Machine-learning estimates for real and hypothetical materials.

Calculations on hexagonal Y3In4BO12 [No. 194] with ML-DFT-r2SCAN (remark: without LO-TO splitting) yield an ω_max(Γ) of 1061 cm-1.
With ML-r2SCAN+rVV10, we obtain for fcc Ag (110) on top of α-V3S (110) (remark: this method failed a lab check) an ideal work of separation of 2.06 J/m2.
Calculations on monoclinic YNi3Si2 [No. 12] with ML-DFT-r2SCAN yield a predicted electronic band gap of 0.00 eV.
With ML-r2SCAN+rVV10 with HSE06 band edges, we obtain for β-Zr2N2S (10-10) covered by tetragonal TiAl (101) (remark: this method failed a lab check) a Schottky barrier height for electrons of -0.03 eV.
Calculations on the Pt(Y) alloy at 500 K with ML-DFT-r2SCAN yield a grain boundary segregation free energy of -0.75 eV.
Calculations on monoclinic Sc2CoGeO6 [No. 14] (at 300 K) with ML-r2SCAN+U yield an isotopically pure lattice thermal conductivity of 5.8 W/mK.
With ML-r2SCAN+rVV10, we obtain for bilayer SrCl2 (remark: this method failed a lab check) a W_sep of 0.266 J/m2.
With ML-r2SCAN+rVV10 with HSE06 band edges, we obtain for Os(0001) on TeO2(101) (paratellurite structure) a Schottky barrier height for electrons of 1.97 eV.
Calculations on Ti2CoIrSn2 [C2/c] with ML-DFT-r2SCAN yield an effective mass of a hole (m*h) of 1.80 m0.
Calculations on P63/mmc Hf(0001) on I-42d AgAlSe2(101) with ML-r2SCAN+rVV10 (remark: this method failed a lab check) yield an ideal work of separation of 2.27 J/m2.
Calculations on monoclinic Ca(O2)Br [No. 12] with ML-DFT-r2SCAN (remark: without LO-TO splitting) yield an ω_max(Γ) of 1265 cm-1.
With ML-DFT-r2SCAN, we obtain for Ba2LaYPd4 [P2/c] a compression modulus of 45.0 GPa.